Predictions of a model fitted to DFT for possibly hypothetical materials (not calculations):

Task: estimate the ML-r²SCAN result for an amorphous SiO2/HfO2 gate stack with 75% U–25% Ga oxide dipole layer (remark: a learned potential made the glass; this method failed a lab check; the HfO2 is largely crystalline).
Answer: threshold-voltage change (ΔV_TH) -0.130 V

Task: estimate the ML-HSE06 result for MgMn2MoO6 (Ibca).
Answer: estimated energy band gap 1.46 eV